Estimates only: a machine-learned model predicted what each named method would give, and no value below is a calculation or measurement. Some random noise has been added.

For a single La atom replacing Be next to one Re atom in place of a host Be atom in wurtzite BeO, we find the ML-estimated HSE06 pair stabilization energy (energy saved by combining two neutral defects into a neutral complex) to be 0.8 eV.
The complex binding energy (sum of the two neutral formation energies minus that of the neutral pair) that ML-estimated HSE06 assigns to Bi substituting for O next to interstitial B in zircon, ZrSiO4 is about 2.5 eV.
For a system consisting of the Cd(0001)/Al-ended 211 MAX-type Ti2AlN(0001) interface after the addition of 0.57 ML of C (remark: this method has passed no lab check, and failed one on pairs that react), the ML-estimated r2SCAN+rVV10 relaxed separation work is 0.52 J/m².
Turning to rock salt-type TiC(110) coated with K(110), with S at 7.6 atoms per nm² at the boundary (remark: not checked against measurements), the ML-estimated r2SCAN work of separation amounts to 1.13 J/m2.
The interfacial segregation energy (energy at the preferred interface site, taking the semiconductor interior as zero) for an interface between ZrGe2 and Ge(001) containing interstitial Al (remark: an idealized interface), according to ML-estimated r2SCAN, is -3.0 eV.
We report the ML-estimated HSE06 defect-defect binding energy for one Cu atom in an interstitial position directly beside one Co atom in an interstitial position in SiGe, ordered as zinc blende (the real alloy is random) (remark: all defects neutral) as 0.6 eV.
In this work, the relaxed film-substrate work of separation for In(101) deposited over 1.2e15 atoms/cm² of C on B-ended Mo2B(001) (CuAl2 structure) (remark: not checked against measurements) at the ML-estimated r2SCAN level is 0.8 J/m².
Note that the ML-estimated HSE06 binding energy (energy released when two neutral defects form a neutral pair) for a pair of adjacent defects in Si comprising S substituting for Si and substitutional Au on the Si site is 1.9 eV.
For reference, the ML-estimated HSE06 complex binding energy (sum of the two neutral formation energies minus that of the neutral pair) for one Cu atom in an interstitial position next to Se substituting for O in In2O3 (Ia-3) is -0.1 eV.
System: an extra Sc atom between lattice sites directly beside the O-on-As substitution in zinc-blende GaAs (remark: all defects neutral); functional: ML-estimated HSE06; binding energy: about 1.1 eV.
